# A fitted model's guesses

Calculations on La1 Rh1 S3 (space group Pnma, orthorhombic) with ML-r²SCAN yield a high-frequency dielectric constant ε$_{∞}$ (r2SCAN) of 13.1. Calculations on LiLaO2 (space group P21/c) with ML-r2SCAN+U and HSE06 yield a high-frequency dielectric constant of 3.88.